Machine-learning estimates, not calculations

[estimated r2SCAN+rVV10] TiAl(101) (P4/mmm) with a ThSe(100) (Fm3̄m) overlayer: work of separation per unit area = 1.8 J/m²
[estimated r2SCAN+rVV10] Al(100) (Fm3̄m) with a ScPd₃(111) (Pm3̄m) overlayer: work of separation per unit area = 3.5 J/m²
[estimated r2SCAN+rVV10] Ta₂C(101̄0) (P3̄m1) with a ScGe(001) (Cmcm) overlayer: work of separation per unit area = 3.5 J/m²
[estimated r2SCAN+rVV10] Cmcm ZrSi2(001) on P-3m1 Ge2Sb2Te5(0001) (remark: this method failed a lab check: work of separation): work of separation per unit area = 0.7 J/m²
[estimated r2SCAN+rVV10] P63/mmc Ru(0001) on I4/mcm Mo5Si3(110): work of separation per unit area = 5.4 J/m²
[estimated r2SCAN+rVV10] V(110)–Sc-terminated ScB₂(0001) interface (remark: this method has passed no lab check, and failed one on pairs that react): interface separation energy = 3.6 J/m²
[estimated r2SCAN+rVV10] ZrSiS(001) (P4/nmm) with a NbIr₃(110) (Pm3̄m) overlayer: work of separation per unit area = 2.3 J/m²
[estimated r2SCAN+rVV10] Fm-3m Au(110) on Pnma BiF3(101) (remark: this method failed a lab check: work of separation): work of separation per unit area = 0.5 J/m²
[estimated r2SCAN+rVV10] Re(0001) (P6₃/mmc) with a NbSi₂(101̄0) (P6₂22) overlayer: work of separation per unit area = 4.4 J/m²
[estimated r2SCAN+rVV10] ZnAl₂O₄(100) (Fd3̄m) with a Fe₃O₄(100) (Fd3̄m) overlayer (remark: this method failed a lab check: work of separation): work of separation per unit area = 2.3 J/m²
[estimated r2SCAN+rVV10] HfSiO₄(100) (I4₁/amd) with a TaB₂(101̄2) (P6/mmm) overlayer (remark: this method failed a lab check: work of separation): work of separation per unit area = 1.2 J/m²
[estimated r2SCAN+rVV10] Nb₃Sn(111) (Pm3̄n) with an Ir(111) (Fm3̄m) overlayer: work of separation per unit area = 5.2 J/m²
[estimated r2SCAN+rVV10] SiO₂(001) (P4₁2₁2) with a Co(0001) (P6₃/mmc) overlayer (remark: this method failed a lab check: work of separation): work of separation per unit area = 2 J/m²
[estimated r2SCAN+rVV10] Ba₂Nb₅O₉(001) (P4/mmm) with a Zr₃AlN(001) (Cmcm) overlayer: work of separation per unit area = 2.3 J/m²
[estimated r2SCAN+rVV10] Sb₂Te₃(0001) (R3̄m) with a CuAl₂(101) (I4/mcm) overlayer (remark: this method failed a lab check: work of separation): work of separation per unit area = 0.6 J/m²
[estimated r2SCAN+rVV10] TiS₃(001) (P2₁/m) with a ZrO₂(100) (Pca2₁) overlayer: work of separation per unit area = 0.3 J/m²
[estimated r2SCAN+rVV10] YNi₂(100) (Fd3̄m) with a Tc(101̄1) (P6₃/mmc) overlayer: work of separation per unit area = 4.1 J/m²
[estimated r2SCAN+rVV10] P-3m1 PtSe2(0001) on I4/mmm Ca4Bi2O(001) (remark: this method failed a lab check: work of separation): work of separation per unit area = 0.7 J/m²
[estimated r2SCAN+rVV10] CrB(010) (Cmcm) with a Ta₂Ni(110) (I4/mcm) overlayer: work of separation per unit area = 5.5 J/m²
[estimated r2SCAN+rVV10] MgWO₄(110) (P2/c) with a NiSi₃P₄(102) (I4̄2m) overlayer: work of separation per unit area = 0.8 J/m²
[estimated r2SCAN+rVV10] NiTe₂(0001) (P3̄m1) with a VNi₃(001) (I4/mmm) overlayer: work of separation per unit area = 2.4 J/m²
[estimated r2SCAN+rVV10] CaF₂(111) (Fm3̄m) with a Ti₂O(0001) (P3̄m1) overlayer (remark: this method failed a lab check: work of separation): work of separation per unit area = 1 J/m²
[estimated r2SCAN+rVV10] Pt(111) (Fm3̄m) with a PdCu₃(100) (Pm3̄m) overlayer: work of separation per unit area = 4.1 J/m²
[estimated r2SCAN+rVV10] TaSe₃(101̄) (P2₁/m) with a WTe₂(001) (Pmn2₁) overlayer: work of separation per unit area = 0.3 J/m²